Estimated by a model fitted to DFT

| compound | functional | remark | separation work [J m-2] |
|---|---|---|---|
| LiI(110) covered by WC(101̄0) | ML-estimated r²SCAN+rVV10 | this method failed a lab check: work of separation | 0.33 |
| BeAl₂O₄(100) covered by CaMg₂As₂(0001) | ML-estimated r²SCAN+rVV10 | - | 1.79 |
| PtTe(0001) covered by NiAl(111) | ML-estimated r²SCAN+rVV10 | - | 1.92 |
| Fd-3m HfMo2(100) on P2/c GdTaO4(001) | ML-estimated r²SCAN+rVV10 | this method failed a lab check: work of separation | 2.5 |
| Bi₂MoO₆(100) covered by LaZn₅(101̄0) | ML-estimated r²SCAN+rVV10 | this method failed a lab check: work of separation | 2.35 |
| NbAs(103) covered by V₃Sb(100) | ML-estimated r²SCAN+rVV10 | - | 2.94 |
| SrPd₂(111) covered by Y₂C(0001) | ML-estimated r²SCAN+rVV10 | - | 1.83 |
| I4/mmm Ba2ZrO4(001) on I4/mmm Sr4P2O(001) | ML-estimated r²SCAN+rVV10 | - | 0.8 |
| I4/mcm Co2B(101) on Fm-3m Ni(110) | ML-estimated r²SCAN+rVV10 | - | 3.48 |
| RbO(011) covered by BaCu₂O₂(100) | ML-estimated r²SCAN+rVV10 | - | 0.45 |
| RbI(110) covered by Ta(110) | ML-estimated r²SCAN+rVV10 | this method failed a lab check: work of separation | 0.53 |
| P63/mmc Co(10-10) on Pnma SrGd2O4(100) | ML-estimated r²SCAN+rVV10 | this method failed a lab check: work of separation | 1.18 |